Predictions of a model fitted to DFT for known or invented materials (not simulated directly):

Within ML-r²SCAN, In7Ga24BN32 [P-43m] is found to have an ε_elec from r2SCAN of 5.99.

Within ML-r2SCAN+rVV10, non-crystalline (HfO2)0.721(Al2O3)0.163(SrO)0.116 (remark: a learned potential made the glass) is found to have a formation energy per atom of -3.58 eV atom⁻¹.

SrAgBi [P21212] was studied in ML-r2SCAN+rVV10, where its E_form equals -0.69 eV atom⁻¹.

CaHfO3/K0.5Na0.5Ta0.25Nb0.75O3 on SrTiO3(001) was studied in an ML model of a dielectric-dependent hybrid with spin–orbit coupling (remark: this method failed a lab check), where its conduction-band edge of the second layer above that of the first layer equals -3.26 eV.